Q: What does ML-r²SCAN+rVV10 with HSE06 band edges give for a TiN(100) contact on Ba2MgWO6(111) (remark: this method failed a lab check)?
A: The ΦBn is 0.3 eV.

Q: What does ML-r²SCAN+rVV10 with HSE06 band edges give for a Ru(10-11) contact on LaN(100), fit 2 (remark: this method failed a lab check)?
A: The ΦBn is -0.3 eV.

Task: estimate the ML-r²SCAN+rVV10 with HSE06 band edges result for a SrMg(110) contact on La2O2S(0001) (remark: this method failed a lab check).
Answer: ΦBn 0.5 eV

Task: estimate the ML-r²SCAN+rVV10 with HSE06 band edges result for a V5Si3(100) contact on GeSe(100) (remark: this method failed a lab check).
Answer: ΦBn 0.4 eV

Task: estimate the ML-r²SCAN+rVV10 with HSE06 band edges result for a LaMg(110) contact on Na2Se(111) (remark: this method failed a lab check).
Answer: ΦBn 0.2 eV

Task: estimate the ML-r²SCAN+rVV10 with HSE06 band edges result for P63/mmc Ti(10-11) on R-3m NaHoS2(10-14) (remark: this method failed a lab check; 4f levels left out).
Answer: ΦBn 0.3 eV

Q: What does ML-r²SCAN+rVV10 with HSE06 band edges give for a Fe2B(001) contact on SiC(110) [F-43m] (remark: this method failed a lab check)?
A: The ΦBn is 0.5 eV.

Task: estimate the ML-r²SCAN+rVV10 with HSE06 band edges result for a NbAs2(001) contact on BaSi2O5(100) (remark: this method failed a lab check).
Answer: ΦBn 1.3 eV

Task: estimate the ML-r²SCAN+rVV10 with HSE06 band edges result for an Ag3Sn(100) contact on trigonal Si3N4(10-10) (remark: this method failed a lab check).
Answer: ΦBn 4.3 eV

Task: estimate the ML-r²SCAN+rVV10 with HSE06 band edges result for an Ag(110) contact on AgGaSe2(110) (remark: this method failed a lab check).
Answer: ΦBn 0.4 eV

Task: estimate the ML-r²SCAN+rVV10 with HSE06 band edges result for a NdHg(100) contact on LuTaO4(010) (remark: this method failed a lab check; 4f levels left out).
Answer: ΦBn 0.8 eV

Task: estimate the ML-r²SCAN+rVV10 with HSE06 band edges result for P4/mmm TaRu(110) on Cmcm Ta3N5(001) (remark: this method failed a lab check).
Answer: ΦBn 0.1 eV

Q: What does ML-r²SCAN+rVV10 with HSE06 band edges give for an InTe(100) contact on Cu2CdSnS4(001) (remark: this method failed a lab check)?
A: The ΦBn is 0.2 eV.

Task: estimate the ML-r²SCAN+rVV10 with HSE06 band edges result for a hexagonal C(0001) contact on CaAl4O7(100) (remark: this method failed a lab check).
Answer: ΦBn 3.2 eV

Task: estimate the ML-r²SCAN+rVV10 with HSE06 band edges result for a MnSb(10-10) contact on Rb2Te(111), fit 2 (remark: this method failed a lab check).
Answer: ΦBn 1.7 eV

Task: estimate the ML-r²SCAN+rVV10 with HSE06 band edges result for a Nb3Pt(100) contact on CaNb2O6(010) (remark: this method failed a lab check).
Answer: ΦBn 0.9 eV